Output of a DFT surrogate for known or invented materials (not calculations)

Task: estimate the ML-r2SCAN+U result for PbMn(SO4)2 [P43212].
Answer: m_e* 3.4 m_e

Q: What does ML-r2SCAN meta-GGA give for Na5CoO2Te [P4/mmm]?
A: The m_e* is 0.88 m_e.

Task: estimate the ML-r2SCAN meta-GGA result for CuPdWO6 [Pc].
Answer: m_e* 2.25 m_e

Q: What does ML-r2SCAN meta-GGA give for Y2Ti4O11 [R-3c, rhombohedral]?
A: The m_e* is 5.0 m_e.

Q: What does ML-r2SCAN meta-GGA give for KInBr2F2 [P4/mmm]?
A: The m_e* is 0.42 m_e.

Q: What does ML-r2SCAN meta-GGA give for TlC3H2Se [P-1, triclinic]?
A: The m_e* is 0.62 m_e.

Task: estimate the ML-r2SCAN+rVV10 result for K2BeCl4 [P21/m].
Answer: m_e* 0.44 m_e

Q: What does ML-r2SCAN meta-GGA give for Li2SrFeH8 [P-3m1, trigonal]?
A: The m_e* is 0.98 m_e.

Q: What does ML-HSE06 with spin-orbit coupling where it matters, over all directions give for Rb2In2SiHgTe4Se3 [P212121, orthorhombic]?
A: The m_e* is 0.35 m_e.

Task: estimate the ML-r2SCAN meta-GGA result for Er2CI2 [P-3m1, trigonal].
Answer: m_e* 0.44 m_e

Q: What does ML-r2SCAN meta-GGA give for pyrochlore Nd2Zr2O7?
A: The m_e* is 0.85 m_e.

Task: estimate the ML-r2SCAN+rVV10 result for Cs7TiFe4GeTe14 [P-1, triclinic].
Answer: m_e* 5.8 m_e

Q: What does ML-r2SCAN meta-GGA give for K2NaScF6 [Fm-3m]?
A: The m_e* is 9.5 m_e.

Task: estimate the ML-r2SCAN+U result for SrEuNiO2Br2 [I4mm, tetragonal].
Answer: m_e* 1.86 m_e

Task: estimate the ML-r2SCAN meta-GGA result for K2CuAlAs2 [Ibam, orthorhombic].
Answer: m_e* 0.238 m_e

Task: estimate the ML-r2SCAN meta-GGA result for PbTiO3 [P21/c, monoclinic].
Answer: m_e* 1.83 m_e